Neither calculated nor measured, every value below is a machine-learned model's estimate of what the named method would find. Some random noise has been added.

For a system consisting of a substitutional Te atom at the V3Ir/Si(001) interface (remark: an idealized interface), the estimated r2SCAN segregation energy is -2.6 eV.
Estimated dopant segregation energy (best interface site relative to the semiconductor interior, negative if the interface is preferred) for an extra vanadium atom between lattice sites at the TiNi2Ga/Ge(110) interface (remark: an idealized interface) (estimated r2SCAN): about -3.0 eV.
Estimated HSE06 | a vacancy with three Bi on neighbouring lattice sites in germanium with C at an interstitial site attached (remark: all defects neutral) | stepwise interstitial binding energy | 1.41 eV
For the nearest-neighbour pair of In on the Ge sublattice and Hf occupying one Si site in SiGe (F-43m), we find the estimated HSE06 defect-pair binding energy (all species neutral, positive for attraction) to be -0.2 eV.
Entry for the nearest-neighbour configuration of the Pd interstitial and the vanadium interstitial in SiGe, ordered as zinc blende (the real alloy is random): estimated HSE06 binding energy (drop in energy from two distant neutral defects to one neutral pair) = 1.41 eV.
Density functional theory with estimated r2SCAN+rVV10 puts the relaxed work of adhesion for an overlayer of Ni(111) on wurtzite-type AlN(10-10) with O at 4.1 atoms per nm² at the buried interface (remark: this method failed its lab check) at 1.91 J/m2.
We consider Mg at a site normally held by Ga directly beside interstitial Hf in Ga2O3, for which the estimated HSE06 pair stabilization energy (energy saved by combining two neutral defects into a neutral complex) is about 5.1 eV.
For a vacancy decorated with one Sb on adjacent substitutional sites in germanium after capturing the Pd_i defect (remark: all defects neutral), estimated HSE06 gives the interstitial trapping energy as 2.75 eV.
For a system consisting of Co(0001)/YOF(0001) (rhombohedral oxyfluoride structure) with Al at a dose of 5.4e14 cm^-2 between film and substrate (remark: this method failed a lab check: a work of adhesion's change between two substrates), the estimated r2SCAN+rVV10 work of separation (relaxed, with the impurity staying on whichever surface gives the lower energy) is 0.66 J/m².
Estimated r2SCAN puts the segregation energy for Ga on a host lattice site at the Si(111) face beneath a layer of TaN (remark: an idealized interface) at -0.8 eV.
At the estimated HSE06 level, the neutral complex binding energy for a single Sc atom replacing Ga next to the Sn_Ga substitutional defect in zinc-blende GaSb is about 0.4 eV.
Estimated best-site segregation energy for the V5Si3 (relaxed from COD 1539602)/SiGe(001) interface with a single Co interstitial (remark: an idealized interface) (estimated r2SCAN): -2.46 eV.
The short answer is that the estimated r2SCAN interfacial segregation energy for the Mg-on-Ge substitution at the interface of Ge(111) with an overlayer of Ca5Si3 (remark: an idealized interface) is -0.6 eV.
Estimated HSE06 puts the defect-pair binding energy (all species neutral, positive for attraction) for interstitial Ni next to the Ni interstitial in germanium at about 0.6 eV.
For the Pt(111)/SnO2(110) (rutile structure) interface with an amount of H equivalent to 0.80 ML (remark: not checked against measurements), we find the estimated r2SCAN separation energy per unit area (after relaxation, impurity kept on the side that minimizes the energy) to be about 0.6 J/m².
Method: estimated HSE06; property: interstitial detachment energy (cost of moving the added interstitial far from the cluster, all species neutral); structure: the defect in germanium made by adding an extra Fe atom between lattice sites to a vacant site bordered by one Se in substitutional positions; value: 3.4 eV.
